At the ML-r²SCAN level, the a-HfO2/crystalline W3PbC4 interface (remark: a learned potential made the glass) shows a work of separation W_sep without relaxation of 1.06 J/m^2.
According to ML-r²SCAN, a-Si₀.₈₁Al₀.₁₉O₁.₀₁₃N₀.₅₉₅ (remark: a learned potential made the glass) has a per-atom formation energy of -2.16 eV per atom.
According to ML-r²SCAN, the (001) face of FeCu3Al4 [P4/mmm] has an electron work function of 4.46 eV.
At the ML-r²SCAN level, a neutral cobalt-site vacancy (V(Co)) in Mg3In2Ga3Co3Cu2Ag2 [Pmmm] (under cobalt-rich conditions) shows a formation enthalpy of 0.28 eV.
At the ML-r2SCAN+rVV10 level, the 1L-SnS2/VN(100) interface shows an ideal work of separation (unrelaxed) of 0.86 J/m^2.
According to ML-r2SCAN+rVV10, a film of orthorhombic Sc2Se3(001) on pyrochlore Lu2Sn2O7(110) (remark: this method failed a lab check) has a work of separation W_sep of 0.99 J/m^2.
At the ML-r²SCAN level, Ca2SnScS4 [P2/m] shows a modulus of elasticity in shear of 39.0 GPa.
According to ML-r2SCAN+D4, AlPt3Se6S [P-3m1] has a modulus of elasticity in shear of 23.6 GPa.
At the ML-r²SCAN level, Pb3SnS4 [Pm] (remark: without LO-TO splitting) shows a highest-frequency Γ mode without LO–TO splitting of 273 cm-1.
At the ML-r²SCAN level, the (10-11) face of Cr10Ga6C [P-31m] shows an electron work function of 4.26 eV.
At the ML-r2SCAN+U level, the V–Te antisite pair in V5Te3O20 [P1] (charge: 0) shows an E_f (close antisite pair) of 0.14 eV.
According to ML-r²SCAN, a neutral manganese-site vacancy (V(Mn)) in MnCo4Pt5 [R-3m] (under manganese-rich conditions) has a formation enthalpy of 1.98 eV.